Estimates, from a fitted model

For each compound: ML-estimated lowest direct gap [electronvolts]; ML-estimated high-frequency permittivity; ML-estimated Debye temperature [K]; ML-estimated mean atomic volume [Å³]; ML-estimated static dielectric constant ε(0)
Gd2N3 1.4 9 362 14.64 23
PrCoBi6O12 2.3 6.0 258 15.48 38
ordered Cs1.5K1.5MnHO8 2.4 3.2 202 16.58 7.2
Ta0.49Hf0.5N0.51O1.5 2.8 5.7 442 11.40 25
CoGe3As5 0.80 19 319 20.3 21
Al2MgSe4 3.3 5.3 265 23.8 9
SrYCuSe3 2.3 6.4 238 24.2 13
AgAlHfS4 2.0 6.3 254 21.1 15
GeTe3S8 1.9 7.7 190 26.6 18
Gd0.3Bi1.7S3 1.4 13 209 24.8 63
Sc4BP6N15 4.4 4.8 744 10.75 13
SiN4O12 5.3 2.5 310 13.20 4.1
CsSm3Nb2Rh2O13 2.4 5.2 406 13.42 21
Cd0.92Cu0.08O 1.7 5.2 318 13.24 18
SrSbO3 3.1 4.7 412 14.13 20
Sn3P4 1.1 15 287 22.5 24
Sr2BiNbO6 3.3 5.2 356 14.75 67
Ga1.83Fe0.17O3 4.2 3.7 558 10.58 13
Al1.38Ga0.62O3 7.4 3.2 818 9.10 11
CsAsS2 2.8 4.4 141 31.7 10
Sn0.16Ge0.84S 1.5 11 254 21.8 26
Ta0.7Hf0.3N0.5O1.5 2.8 6.3 459 11.27 35
TiTeSe3 0.74 15 205 24.2 33
Ga0.637Al0.273Se2 2.3 7.1 208 25.6 11